According to ML-DFT-HSE06, Mn3In4V6O24(01-1) surface [P-1] (from the bulk band edges) has an E_vac − E_VBM of 7.2 eV.
According to ML-DFT-HSE06, Sb2(SO4)(TeO3)2 [P4mm] has a predicted energy band gap of 2.8 eV.
According to ML-r2SCAN+rVV10 with HSE06 band edges, tetragonal CdZnTe2(100) [zincblende (110)] covered by cubic YH2(111) (remark: this method failed a lab check) has a ΦBn of 0.3 eV.
At the ML-r2SCAN+rVV10 with HSE06 band edges level, chalcopyrite CuBS2(110) on rhombohedral SbI3(0001) shows a VBO (CuBS2 − SbI3) of 0.2 eV.
According to an ML model of the study of adsorption in HSE06 (starting from r2SCAN's structures), La6Rh2N(001) surface [P21/c] has a ΔE_H* (HSE06) of -0.9 eV.
At the ML-r2SCAN+rVV10 level, rhombohedral LaCuO2(01-12)/orthorhombic Ca2SnO4(010) (remark: this method failed a lab check) shows an ideal work of separation (W_sep) of 1.4 J/m2.
According to ML-DFT-r2SCAN, SrBiAlO4 [Cmcm] has a clamped-ion permittivity ε∞ computed with the r2SCAN functional of 4.3.
According to ML-DFT-r2SCAN, a (001)-oriented surface of CaClF (calcium fluorochloride) [P4/nmm] has an E_vac − E_VBM of 8.4 eV.
At the ML-r2SCAN with HSE06 band edges level, a film of Lu5Si3 on Si(111), with interfacial Te (remark: this method failed a lab check) shows a ΦBn of 0.2 eV.
At the ML-r2SCAN and r2SCAN+rVV10 level, Li4Sn4S7O [C2/c] shows a total (electronic + ionic) dielectric constant of 32.
According to ML-r2SCAN with HSE06 band edges, a Cl(O) center in LuVO4 (lutetium orthovanadate) [I41/a] (in the growth that favours it most) (remark: further charges may be stable) has a defect formation energy E^f for a mid-gap Fermi level of 1.2 eV.
According to ML-r2SCAN+rVV10, rhombohedral Sb2Te3(0001)/tetragonal Nb3Si2(100) (remark: this method failed a lab check) has an ideal work of separation (W_sep) of 2.1 J/m2.